Within ML-r2SCAN+rVV10, amorphous As22Ge4Sb11Se63 (remark: a learned potential made the glass) is found to have a tensile modulus of 16 GPa.
Within ML-r²SCAN, monoclinic MgBeAl4Si2N8 (Pm, No. 6) is found to have an incompressibility of 207 GPa.
Re solute in Cu at 900 K was studied in ML-r²SCAN, where its ΔG_seg at grain boundaries equals -0.3 eV.
non-crystalline TaYLaNbOx (Ta:Y:La:Nb = 66:23:6:5) was studied in ML-r²SCAN (remark: a learned potential made the glass), where its static dielectric constant ε0 equals 19.
the junction between Zn0.3125Cd0.6875Te and CdTe (substrate: CdTe(001)) was studied in ML-HSE06+SOC (remark: this method failed a lab check), where its Ec(CdTe) - Ec(Zn0.3125Cd0.6875Te) equals -0.1 eV.
orthorhombic Bi8Cl21F3 (Fmm2, No. 42) was studied in ML-r²SCAN, where its ε(0) equals 24.
Within ML-r2SCAN+rVV10, the (100) surface of Sb4I9Cl3 (P1) (from the bulk band edges) is found to have an IP of 6.4 eV.
Within ML-r2SCAN0, orthorhombic Na4Hf3O7(O2) (P212121, No. 19) is found to have an ε(0) of 13.
non-crystalline Si-Ba-O-N (cation ratio Si:Ba = 71:29, N/(N+O) = 0.48) was studied in ML-r2SCAN with HSE06's shift (remark: a learned potential made the glass; this method failed a lab check), where its predicted Tauc bandgap Eg equals 4.5 eV.
triclinic Ca3Ac4La8Zn6O27 (P1, No. 1) was studied in ML-r²SCAN (remark: without LO-TO splitting), where its highest optical phonon frequency at Γ equals 609 1/cm.
Within ML-r2SCAN+rVV10, a film of Nb (110) on Mg2SiO4 (100) (olivine type) (remark: this method failed a lab check) is found to have a work of interfacial separation per unit area of 1.2 J/m^2.
crystalline Ti3Hf in contact with a-ZrO2 was studied in ML-r²SCAN (remark: a learned potential made the glass), where its work of separation W_sep without relaxation equals 4.9 J/m^2.